Within ML-r2SCAN, the (11-20) face of hexagonal silicon monoarsenide (SiAs) (space group P-6m2) is found to have a surface energy of 1.08 J/m².

Within ML-r2SCAN+rVV10, the orthorhombic PdBa<sub>2</sub>P(001) surface (space group Pmma) is found to have a surface energy of 0.38 J/m².